ML-r²SCAN gives a vacancy on the oxygen sublattice (V_O) in BiPtScO6 (space group P4_2nm) (remark: further charges may be stable) a transition level above valence band (+1/0) of 0.94 eV.

an ML model of the study of a defect (r2SCAN, against HSE06's band edges, with one trapped carrier's self-interaction removed) gives manganese on the scandium site (Mn_Sc) in Sc3RhO6 (space group R-3) (remark: further charges may be stable) a defect's formation energy in mid-gap, under the growth that favours it of 0.52 eV.